compound  symmetry  functional  free-carrier plasma frequency [eV]
monoclinic Si3NbAs  No. 12  ML-r²SCAN  2.07
La6Co2Pd  P-31m  ML-r2SCAN+rVV10  2.88